# Predictions of a model fitted to DFT for real and hypothetical materials (not simulated directly)

ML-r2SCAN run on Y4V2Si5 (space group Ibam, no. 72) finished: highest phonon frequency = 402 cm-1
ML-r2SCAN run on Ba2LiHfW4O13 (space group P-42m, no. 111) finished: highest phonon frequency = 827 cm-1
ML-r²SCAN+rVV10 run on Ca3In6Te6Se2S4 (space group P-1, no. 2) finished: highest phonon frequency = 346 cm-1
ML-r2SCAN run on Zr3NbC (space group C2/m, no. 12) finished: highest phonon frequency = 562 cm-1